# Predictions of a model fitted to DFT for known or invented materials

compound; space group; functional; Debye temperature θD from the average phonon frequency [K]
Rb2Cr2O(AsO4)2; Pnma; ML-r2SCAN+U; 724
Fe5CrO8; C2/m, #12; ML-r2SCAN+U; 688
CaTi2Se5; Pbam, #55; ML-DFT-r2SCAN; 300
Zr5Mg24; I-43m, #217; ML-DFT-r2SCAN; 356
MgSrTa2O7; P21/m, #11; ML-DFT-r2SCAN; 689
Ca2NiGe3; P6/mmm, #191; ML-DFT-r2SCAN; 309
LaSnS3; P21/c, #14; ML-DFT-r2SCAN; 332
CaAl2S4; Cccm; ML-DFT-r2SCAN; 494